ML estimates for real and hypothetical materials

ML-DFT-r2SCAN run on Sc₄Zr₅Y₆O₂₅ (space group P4/mmm) finished: r2SCAN high-frequency relative permittivity = 4.39
ML-DFT-HSE06 run on Sr21Co14O43 (space group P-1) finished: high-frequency relative permittivity = 4.73